Approximate values from a learned model for known or invented materials (not first-principles results)

ML-r2SCAN gives NaRhSi2O6 in C2/c an ion-clamped dielectric constant of 3.85.
ML-HSE06 gives H12C15N2O4 in P1 an ion-clamped dielectric constant of 2.99.
ML-r2SCAN gives the barium calcium aluminum nitride BaCa2Al2N4 in C2 an optical dielectric constant calculated with r2SCAN of 5.40.
ML-HSE06 predicts that the strontium cobalt fluoride SrCoF6 in P2_1 has an ion-clamped dielectric constant of 2.69.
ML-HSE06 predicts that CsSr2CoCu3BiO8 in C2/c has an ion-clamped dielectric constant of 4.67.
ML-HSE06 predicts that YNbAl2PtO9 in P4/m has an ion-clamped dielectric constant of 4.66.
ML-r2SCAN and r2SCAN+rVV10 predicts that WCd7As16 in I222 has an ion-clamped dielectric constant of 13.2.
ML-r2SCAN predicts that Cu2Cd2Zn5GeS10 in Pmm2 has an optical dielectric constant calculated with r2SCAN of 6.80.